According to ML-r²SCAN, Ca6 In1 Ir5 (Pmm2, no. 25) has a binding energy per atom relative to free atoms (SOC included) of 4.23 eV atom⁻¹.